Estimates from a network trained on simulations for known or invented materials (not simulated directly):

Calculations on Na2Mg3Fe5O10 in P-1 with ML-r2SCAN+U yield an enthalpy of formation of -2.06 eV/atom.